Surrogate-model predictions

α-quartz SiO2, substitutional B on the Si site immediately neighbouring one Sc atom in place of a host Si atom / surrogate HSE06 / pair binding energy at total charge -2 -0.81 eV
HfO2 (Pca21), complex of a missing O atom and a Li interstitial / ML-HSE06 / association energy for v_O(-2) + Li_i(-1) → v_O–Li_i(-3) 1.13 eV
wurtzite GaN, first-neighbour pair formed by Y on the Ga sublattice and a single Co interstitial / ML-estimated HSE06 / binding energy (positive if they attract) (Y_Ga(0) + Co_i(+3) → Y_Ga–Co_i(+3)) 0.22 eV
cubic In2O3, Li on In's site next to Si on In's site / estimated HSE06 / binding energy for E_F pinned at the host's own trapped hole's level 0.84 eV
rutile SnO2 (P42/mnm), 1NN complex of C at a site normally held by O with one F atom in an interstitial position / ML-estimated HSE06 / binding energy with the Fermi level at the valence band's top -0.55 eV
hafnon, HfSiO4, substitutional Ti on the Hf site paired with Mn at an interstitial site at nearest-neighbour distance / ML-predicted HSE06 / binding energy for Ti_Hf(-2) + Mn_i(-1) → Ti_Hf–Mn_i(-3) -0.04 eV
α-Al2O3, nearest-neighbor pair of a Be_Al substitution and a Be_Al substitution / ML-estimated HSE06 / binding energy (positive if they attract) (Be_Al(-1) + Be_Al(-1) → Be_Al–Be_Al(-2)) -0.5 eV
silicon, nearest-neighbour configuration of one K atom in an interstitial position and Ag substituting for Si / ML-predicted HSE06 / neutral binding energy 1.19 eV